Machine-learning estimates, not calculations

crystal & functional & remark & W_sep [J/m^2] \\
\hline
P4/mmm NbIr(101) on P63/mmc Ru(0001) & surrogate r2SCAN+rVV10 & - & 5.1 \\
Pd (100)/InGa3N4 (010) [wurtzite (11-20)] interface & surrogate r2SCAN+rVV10 & this method failed a lab check: work of separation & 2.6 \\
tetragonal YSi2 (001)/BiCuS2 (001) interface & surrogate r2SCAN+rVV10 & this method failed a lab check: work of separation & 0.9 \\
YMg (100)/TiAl3 (101) interface & surrogate r2SCAN+rVV10 & - & 2.8 \\
ThNiSn (110)/ilmenite-type CaSnO3 (10-14) interface & surrogate r2SCAN+rVV10 & - & 2.2 \\
TaNi2 (001)/CsHgF3 (100) interface & surrogate r2SCAN+rVV10 & this method failed a lab check: work of separation & 2.7 \\
Cr3Si (111)/K3Sb (0001) interface & surrogate r2SCAN+rVV10 & this method failed a lab check: work of separation & 1.4 \\
rhombohedral InSe (0001)/SrF2 (111) interface & surrogate r2SCAN+rVV10 & - & 0.3 \\
VB (111)/ZnO (10-10) interface & surrogate r2SCAN+rVV10 & this method failed a lab check: work of separation & 2 \\
TbHg (100)/ZnGeN2 (100) interface & surrogate r2SCAN+rVV10 & this method failed a lab check: work of separation & 2.9 \\
BaSe3 (100)/ZnPdF6 (0001) interface & surrogate r2SCAN+rVV10 & - & 1.6 \\
Cr5B3 (001)/AgAuF4 (100) interface & surrogate r2SCAN+rVV10 & this method failed a lab check: work of separation & 4.6 \\
PtAl (111)/Th (100) interface & surrogate r2SCAN+rVV10 & - & 4 \\
Pt3Ge (112)/Si (110) interface & surrogate r2SCAN+rVV10 & this method failed a lab check: work of separation & 3.5 \\
tetragonal MoO2 (101)/Hf (0001) interface & surrogate r2SCAN+rVV10 & - & 4.4 \\
LaSeF (10-12)/CaCd2P2 (0001) interface & surrogate r2SCAN+rVV10 & - & 0.9 \\
Ce (001) bonded to PbF2 (110) & surrogate r2SCAN+rVV10 & this method failed a lab check: a work of adhesion's change between two substrates & 2.5 \\
SrPd2 (100)/LuS (100) interface & surrogate r2SCAN+rVV10 & - & 1.9 \\
WB2 (0001)/Ca2AsI (0001) interface & surrogate r2SCAN+rVV10 & this method failed a lab check: work of separation & 0.7 \\
CuTe (001)/Zr2Si (101) interface & surrogate r2SCAN+rVV10 & - & 1.5 \\
ZrSi (001)/Mo2C (010) interface & surrogate r2SCAN+rVV10 & - & 4.1 \\
SrPd5 (10-10)/Tl (10-11) interface & surrogate r2SCAN+rVV10 & - & 2.7 \\
CoSn (10-10)/TiGe2 (010) interface & surrogate r2SCAN+rVV10 & - & 2.5 \\
cubic NbN (100)/CsBr (100) interface & surrogate r2SCAN+rVV10 & this method failed a lab check: work of separation & 0.5 \\
Hf3Te2 (001)/SrCO3 (101) interface & surrogate r2SCAN+rVV10 & this method failed a lab check: work of separation & 0.3 \\
HfN (100)/KAlF4 (001) interface & surrogate r2SCAN+rVV10 & this method failed a lab check: work of separation & 0.2 \\
Sn (100)/hexagonal NbN (10-11) interface & surrogate r2SCAN+rVV10 & - & 2.7 \\
TmTl (110)/RbNdO2 (10-14) interface & surrogate r2SCAN+rVV10 & this method failed a lab check: work of separation & 1 \\
Fd-3m MgCu2(111) on Fm-3m BaF2(111) & surrogate r2SCAN+rVV10 & this method failed a lab check: work of separation & 0.7 \\
BaBr2 (001)/BaMg2Sb2 (0001) interface & surrogate r2SCAN+rVV10 & - & 0.7 \\
CuZn (110) bonded to baddeleyite-structured HfO2 (−111) & surrogate r2SCAN+rVV10 & this method failed a lab check: a work of adhesion's change between two substrates & 0.9 \\
TiSb2 (101)/Sr2PdO3 (001) interface & surrogate r2SCAN+rVV10 & this method failed a lab check: work of separation & 0.8 \\